Formula	Symmetry	System	Theory	E_surf [J m-2]
Mg2HgZn2Te5 (magnesium mercury zinc telluride)	C2	(30-2) slab	ML-DFT (r2SCAN)	0.3
(O4H4N2)(O2Cl2)	P-1	(001) slab	ML-r2SCAN+rVV10	0.2
La2Zn2GaSi (lanthanum zinc gallium silicide)	P63mc	(10-13) slab	ML-DFT (r2SCAN)	1.1
MnI2Cl (11-1)	C2	-	ML-DFT (r2SCAN)	0.1
Zr6Pd2Pt intermetallic	I4/mmm	(110) slab	ML-DFT (r2SCAN)	1.8
Ba6Au2P (barium gold phosphide)	Pnnm	(010) slab	ML-DFT (r2SCAN)	0.3
HfTiCo2Sb2 (hafnium titanium cobalt antimonide)	Pm	(010) slab	ML-DFT (r2SCAN)	1.9
GaCr3Se5 (gallium chromium selenide)	C2/m	(100) slab	ML-r2SCAN+D4	0.4
SrCaLaTaO6 (131)	C2	-	ML-DFT (r2SCAN)	1.1
Sr2ZrPt7Y3 intermetallic	I-4m2	(116) slab	ML-DFT (r2SCAN)	1.2
Cd6Hg3Se6S2O	P-1	(01-1) surface	ML-r2SCAN+rVV10	0.4
HfMnAs2	P-3m1	(0001) surface	ML-DFT (r2SCAN)	1.0
Ba7Ir6O19 (barium iridium oxide)	C2/m	(201) slab	ML-DFT (r2SCAN)	0.9
Sm2Mn2Ir3Pt6Se	R-3m	(0001) surface	ML-DFT (r2SCAN)	1.2
SrTh3As4 (strontium thorium arsenide)	Pmmm	(010) slab	ML-r2SCAN+rVV10	0.9
Na13Pb2 intermetallic	P-1	(001) slab	ML-DFT (r2SCAN)	0.2